Estimated by a model fitted to DFT

According to estimated HSE06 hybrid DFT, a pair made of lutetium replacing hafnium and arsenic replacing hafnium in monoclinic HfO2 (remark: shallow levels aren't counted) has a (0/2−) charge transition level above the VBM of 3.5 eV.
According to ML-estimated HSE06 hybrid DFT, Hf on Zn's site next to interstitial Zn in wurtzite ZnO in P63mc (remark: shallow levels aren't counted) has a (4+/2+) charge transition level above the VBM of 2 eV.
At the surrogate HSE06 hybrid DFT level, a pair made of sulfur replacing carbon and fluorine replacing carbon in 4H-SiC (remark: shallow levels aren't counted) shows a (+/0) charge transition level above the VBM of 2.76 eV.
At the ML-predicted HSE06 hybrid DFT level, a pair made of the chlorine interstitial and silver on a lattice site in Si-I (remark: shallow levels aren't counted) shows a (+/0) charge transition level above the VBM of 0.38 eV.
At the ML-estimated HSE06 hybrid DFT level, a pair made of the iron interstitial and the chromium interstitial in hexagonal GaN (remark: shallow levels aren't counted) shows a (4+/3+) charge transition level above the VBM of 0.24 eV.
At the ML-HSE06 hybrid DFT level, Fe on Ga's site next to Y on Ga's site in InGaZnO4 in P2/m (an ordered alloy) (remark: shallow levels aren't counted) shows a (+/0) charge transition level above the VBM of 0.45 eV.
At the estimated HSE06 hybrid DFT level, a pair made of scandium replacing hafnium and phosphorus replacing zirconium in ordered Hf0.5Zr0.5O2 in Pc (modeled as an ordered alloy) (remark: shallow levels aren't counted) shows a (2+/+) charge transition level above the VBM of 0.41 eV.
According to ML-HSE06 hybrid DFT, a pair made of sodium replacing zirconium and gallium replacing zirconium in baddeleyite (ZrO2) (remark: shallow levels aren't counted) has a (0/−) charge transition level above the VBM of 0.78 eV.